Values estimated by a neural network for known or invented materials (not first-principles results):

[ML-r2SCAN+rVV10] amorphous Ge16As4Te32Se48 (at.%) (remark: a learned potential made the glass): energy of formation = -0.05 eV/atom
[ML-r2SCAN+rVV10] amorphous In17Ge10Sb14Se59 (at.%) (remark: a learned potential made the glass): energy of formation = -0.35 eV/atom
[ML-r2SCAN+rVV10] amorphous (Ta2O5)0.481(SiO2)0.519 (remark: a learned potential made the glass): energy of formation = -3.00 eV/atom
[ML-r2SCAN+rVV10] amorphous (Al2O3)0.495(P2O5)0.374(SiO2)0.131 (remark: a learned potential made the glass): energy of formation = -2.86 eV/atom
[ML-r2SCAN+rVV10] amorphous Sc10Sn5Se22S63 (at.%) (remark: a learned potential made the glass): energy of formation = -0.26 eV/atom
[ML-r2SCAN+rVV10] amorphous (Al2O3)0.294(La2O3)0.294(TiO2)0.413 (remark: a learned potential made the glass): energy of formation = -3.50 eV/atom
[ML-r2SCAN+rVV10] amorphous Sn43Si6Te51 (remark: a learned potential made the glass): energy of formation = -0.07 eV/atom
[ML-r2SCAN+rVV10] amorphous Pb62Si27Al11 oxide (remark: a learned potential made the glass): energy of formation = -2.10 eV/atom